Machine-learning estimates, not calculations

{"formula": "rutile GeO2", "case": "N on O's site next to Ti on Ge's site", "xc": "ML-estimated HSE06", "remark": "shallow levels aren't counted", "thermodynamic charge transition level (+5/+3) from the valence band [eV]": 0.33}